Rough figures, taken from calculations and perturbed at random

[approximate HSE06] HfZrO4 (space group Pc), La on Hf's site next to Sc on Hf's site, an ordered alloy (remark: the host may rearrange around La_Hf–Sc_Hf(0)): pairing energy for neutral defects (energy released on pairing) = 1.16 eV
[approximate HSE06] monoclinic HfO2 (space group P2_1/c, no. 14), tin atom occupying a hafnium lattice site complexed with an aluminum atom occupying a hafnium lattice site (SnHf–AlHf): pairing energy for (Al_Hf–Sn_Hf)^{-} from Al_Hf^{-} + Sn_Hf^{0} (energy released on pairing) = 0.3 eV
[approximate HSE06] β-Ga2O3 (space group C2/m, no. 12), gallium vacancy complexed with a titanium atom occupying a gallium lattice site (VGa–TiGa) (remark: v_Ga can rearrange into a lower defect): pairing energy for neutral defects (energy released on pairing) = 3.2 eV
[approximate HSE06] sinoite (Si2N2O), phosphorus atom occupying a silicon lattice site complexed with an aluminum atom occupying a silicon lattice site (PSi–AlSi): pairing energy for (Al_Si–P_Si)^{+} from Al_Si^{0} + P_Si^{+} (energy released on pairing) = 0.54 eV
[approximate HSE06] wurtzite ZnO (space group P6_3mc, no. 186), nitrogen atom occupying an oxygen lattice site complexed with a gallium atom occupying a zinc lattice site (NO–GaZn): pairing energy for (Ga_Zn–N_O)^{0} from Ga_Zn^{+} + N_O^{-} (energy released on pairing) = 0.83 eV
[approximate HSE06] zinc-blende SiC, carbon vacancy complexed with a boron atom occupying a silicon lattice site (VC–BSi): pairing energy for EF at midgap (energy released on pairing) = 2.12 eV
[approximate HSE06] diamond-cubic Ge, antimony at a substitutional site complexed with boron at a substitutional site (SbGe–BGe): pairing energy for neutral defects (energy released on pairing) = 1.15 eV
[approximate HSE06] α-quartz SiO2 (space group P3221), As on Si's site next to B on Si's site: pairing energy for (As_Si–B_Si)^{0} from As_Si^{+} + B_Si^{-} (energy released on pairing) = 1.62 eV
[approximate HSE06] alpha-quartz GeO2 (space group P3_121, no. 152), oxygen vacancy complexed with an aluminum atom occupying a germanium lattice site (VO–AlGe) (remark: a lower state of Al_Ge–v_O(+2) may be missing): pairing energy for (Al_Ge–V_O)^{2+} from Al_Ge^{0} + V_O^{2+} (energy released on pairing) = 0.48 eV
[approximate HSE06] zinc-blende GaP, phosphorus vacancy complexed with an oxygen atom occupying a phosphorus lattice site (VP–OP) (remark: the host may rearrange around O_P–v_P(0); O_P–v_P can rearrange into a lower defect; v_P can rearrange into a lower defect): pairing energy for (O_P–V_P)^{0} from O_P^{+} + V_P^{-} (energy released on pairing) = 0.75 eV
[approximate HSE06] theta-Al2O3, aluminum vacancy complexed with a gallium atom occupying an aluminum lattice site (VAl–GaAl): pairing energy for (Ga_Al–V_Al)^{2-} from Ga_Al^{0} + V_Al^{2-} (energy released on pairing) = 0.3 eV
[approximate HSE06] 2H-MoS2 (space group P63/mmc), Nb on Mo's site next to a vacancy of Mo: pairing energy for neutral defects (energy released on pairing) = 0.68 eV